Calculated results with some random noise added

approximate HSE06 gives a complex of O on the N site and a vacancy on the Ga site in wurtzite GaN a binding energy when E_F lies at the conduction band's bottom of 2.81 eV.
approximate HSE06 predicts that a nearest-neighbor pair of an In atom occupying a Si site and C on the Si site in c-Si has a binding energy with the Fermi level at mid-gap of 0.77 eV.
approximate r2SCAN gives the Pt_Ti-V_Ti pair in TiSi2 [Fddd] (C54) a migration enthalpy (along [0 1 1]) of 4.46 eV.
approximate HSE06 gives Zr on Hf's site next to interstitial Li in monoclinic HfO2 (remark: some electrons of Zr_Hf–Li_i(0) may be the host's own) a E(+1/0) − E_VBM of 5.31 eV.
approximate HSE06 predicts that Cl on C's site next to P on C's site in 4H-SiC (remark: Cl_C–P_C(+4) may not be converged) has an energy lowering upon pairing, Cl_C(+3) + P_C(+1) → Cl_C–P_C(+4) of -1.16 eV.
approximate HSE06 predicts that Si on the C sublattice in the first coordination shell of a single C vacancy in C [Fd-3m] has a binding energy (positive if they attract) (Fermi level at mid-gap) of 6.12 eV.
approximate HSE06 predicts that a complex of interstitial Li and substitutional Zn on the Ga site at nearest-neighbour separation in zinc-blende GaAs [F-43m] has a complex binding energy for total charge 0 of 0.48 eV.
approximate HSE06 predicts that Ca on Y's site next to N on O's site in bixbyite Y2O3 has a thermodynamic charge transition level (+3/+2) from the valence band of 1.05 eV.
approximate HSE06 predicts that the F_O-Mg_Zr pair in monoclinic ZrO2 [P21/c] (remark: the host may rearrange around F_O–Mg_Zr(+1)) has a (+1/-1) level measured from the valence band maximum of 1.28 eV.
approximate HSE06 predicts that N on S's site next to P on S's site in 2H-MoS2 [P63/mmc] (remark: N_S–P_S(-2) has its parts in two layers) has a complex binding energy for total charge -2 of 0.05 eV.
approximate HSE06 predicts that a single Mg atom replacing In and the Mg_In substitutional defect side by side in bixbyite In2O3 [Ia-3] (remark: the host may rearrange around Mg_In–Mg_In(+1); the host may rearrange around Mg_In(+1)) has a binding energy (positive if they attract) (Mg_In(0) + Mg_In(+1) → Mg_In–Mg_In(+1)) of 1.53 eV.
approximate HSE06 predicts that vacancy-mediated F diffusion in SiO2 [P3221] (α-quartz, on O's site, paired with a vacancy of O, charge +1) (remark: r2SCAN's barrier changed by +0.31 eV from the smaller supercell to the larger, so it may not be converged in the cell's size; The r2SCAN search in 72 sites also met a path whose top is at only about 4.1 eV; At the highest saddle the closed shell isn't the lowest electronic state) has a diffusion barrier (in all three dimensions) of 5.02 eV.